Learned estimates of DFT results for materials that may not exist (not simulated directly)

With ML-r²SCAN+rVV10 with HSE06 band edges, we obtain for the orthorhombic Zr3AlN(021)/orthorhombic Mg2PN3(100) interface (remark: this method failed a lab check) a ΦBn of 2.56 eV.
Calculations on the trigonal TiSe2(0001)/cubic BaO(100) interface with ML-r²SCAN+rVV10 with HSE06 band edges (remark: this method failed a lab check) yield a ΦBn of 2.52 eV.